Crystal  Method  Remark  Result
amorphous Ga48Y27Si25 oxide  ML-r2SCAN with HSE06's shift  a learned potential made the glass; this method failed a lab check  estimated Tauc gap 4.70 eV
AlAs0.625Sb0.375/MgSe on InP(001)  ML-HSE06 + SOC  this method failed a lab check  barrier height for electrons going from AlAs0.625Sb0.375 to MgSe -0.04 eV